Rough figures, taken from calculations and perturbed at random.

The short answer is that the approximate DFT-HSE06 binding energy (positive if they attract) (Fermi level at the valence band's top) for the (Se$_{As}$–Si$_{As}$) defect complex in GaAs is about 0.63 eV.
The migration barrier (along [1 0 0]) obtained with approximate DFT-HSE06 for interstitial Ti (Ti$_{i}$) diffusion in ordered ferroelectric Hf$_{0.5}$Zr$_{0.5}$O$_{2}$ (Pc, q = +2, unpaired electrons: 2) (remark: r2SCAN's barrier changed by +0.37 eV from the smaller supercell to the larger, so it may not be converged in the cell's size; If the spin changes on the way, to 0 unpaired electrons, the barrier in r2SCAN could be as low as 2.49 eV; If the spin changes on the way, to 0 unpaired electrons, the barrier in HSE06 could be as low as 2.69 eV) is 3.3 eV.
[approximate DFT-r2SCAN] The segregation energy (from the interior of Ge) for substitutional Be on Ge or Si sites at the Ge/Si(001) interface (areal density 1.69 × 10¹⁴ cm⁻²) is 0.22 eV.
The segregation energy (from the interior of Al0.25Ga0.75N) that approximate DFT-r2SCAN assigns to P in place of N at the interface of Al0.25Ga0.75N on GaN(0001) (2.85×10¹⁴ per cm²) is -0.34 eV.
